Rough figures, taken from calculations and perturbed at random

{"compound": "α-aluminium oxide", "system": "complex of a titanium atom occupying an aluminum lattice site and a zinc atom occupying an aluminum lattice site", "method": "approximate HSE", "pair binding energy for Ti_Al^1+ + Zn_Al^0 → (Ti_Al–Zn_Al)^1+ (energy cost of separating the pair) [eV]": 0.13}
{"compound": "monoclinic hafnium dioxide", "space_group": "P21/c, No. 14", "system": "complex of a niobium atom occupying a hafnium lattice site and a zirconium atom occupying a hafnium lattice site", "method": "approximate HSE", "pair binding energy for Fermi energy at mid-gap (energy cost of separating the pair) [eV]": 0.02}
{"compound": "zinc-blende GaP", "space_group": "F-43m", "system": "Cd on Ga's site next to Mg on Ga's site", "method": "approximate HSE", "pair binding energy for Fermi energy at the valence band edge (energy cost of separating the pair) [eV]": 0.21}
{"compound": "monoclinic HfZrO4 (hafnium zirconate)", "space_group": "Pc, No. 7", "system": "complex of a scandium atom occupying a hafnium lattice site and a tungsten atom occupying a hafnium lattice site, ordered alloy structure", "method": "approximate HSE", "ε(1+/2+) − E_v [eV]": 0.41}
{"compound": "zinc-blende SiGe", "space_group": "F-43m, No. 216", "system": "complex of a tin atom occupying a germanium lattice site and hydrogen at an interstitial site, ordered alloy structure", "method": "approximate HSE", "remark": "Sn_Ge(0) can rearrange into a lower defect", "pair binding energy for Fermi energy at the conduction band edge (energy cost of separating the pair) [eV]": 0.51}
{"compound": "4H-SiC", "space_group": "P63mc", "system": "B on Si's site next to Mg on Si's site", "method": "approximate HSE", "remark": "B_Si–Mg_Si can rearrange into a lower defect", "pair binding energy for B_Si^0 + Mg_Si^1+ → (B_Si–Mg_Si)^1+ (energy cost of separating the pair) [eV]": 0.37}
{"compound": "diamond-cubic elemental silicon", "space_group": "Fd-3m, No. 227", "system": "diffusion of interstitial calcium, +2 charge state", "method": "approximate r²SCAN", "migration barrier in all three dimensions [eV]": 2.23}
{"compound": "β-Ga2O3", "space_group": "C2/m", "system": "N on O's site next to a vacancy of Ga", "method": "approximate HSE", "remark": "N_O–v_Ga(+1) can rearrange into a lower defect; N_O–v_Ga can rearrange into a lower defect; v_Ga(+1) can rearrange into a lower defect; the host may rearrange around v_Ga(+1); v_Ga can rearrange into a lower defect", "pair binding energy for N_O^0 + v_Ga^1+ → (N_O–v_Ga)^1+ (energy cost of separating the pair) [eV]": 4.62}
{"compound": "monoclinic ZrO2", "space_group": "P21/c", "system": "F on O's site next to N on O's site", "method": "approximate HSE", "pair binding energy for F_O^0 + N_O^1- → (F_O–N_O)^1- (energy cost of separating the pair) [eV]": 0.54}
{"compound": "wurtzite gallium(III) nitride", "space_group": "P63mc, No. 186", "system": "complex of an iron atom occupying a gallium lattice site and a scandium atom occupying a gallium lattice site", "method": "approximate HSE", "pair binding energy for Fermi energy at mid-gap (energy cost of separating the pair) [eV]": -0.18}
{"compound": "zinc-blende ZnSe", "space_group": "F-43m, No. 216", "system": "diffusion of interstitial titanium, +1 charge state, unpaired electrons: 3", "method": "approximate HSE", "remark": "The search reached its limit of time before it had tried every likely hop, so a lower path is likelier than usual; If the spin changes on the way, to 1 unpaired electrons, the barrier in r2SCAN could be as low as 1.28 eV", "migration barrier in all three dimensions [eV]": 1.08}
{"compound": "CuAu-type InGaAs2", "system": "complex of a silicon atom occupying an indium lattice site and an indium vacancy defect, ordered alloy structure", "method": "approximate HSE", "remark": "v_In can rearrange into a lower defect", "pair binding energy for Si_In^1+ + v_In^2- → (Si_In–v_In)^1- (energy cost of separating the pair) [eV]": 0.4}
{"compound": "cuprite (dicopper oxide)", "system": "complex of a chlorine atom occupying an oxygen lattice site and a magnesium atom occupying a copper lattice site", "method": "approximate HSE", "remark": "Cl_O–Mg_Cu can rearrange into a lower defect", "ε(1+/2+) − E_v [eV]": 1.1}
{"compound": "rhombohedral yttrium oxide fluoride", "space_group": "R-3m, No. 166", "system": "diffusion of interstitial boron, -1 charge state", "method": "approximate r²SCAN", "remark": "At the lowest form the closed shell isn't the lowest electronic state", "migration barrier within the (0 0 1) plane [eV]": 0.81}
{"compound": "bixbyite indium sesquioxide", "space_group": "Ia-3, No. 206", "system": "complex of a hafnium atom occupying an indium lattice site and a magnesium atom occupying an indium lattice site", "method": "approximate HSE", "ε(0/1+) − E_v [eV]": 0.11}
{"compound": "bulk 2H-tungsten disulphide", "space_group": "P63/mmc, No. 194", "system": "diffusion of the N_S-v_S complex, -1 charge state", "method": "approximate r²SCAN", "migration barrier within the (0 0 1) plane [eV]": 2.79}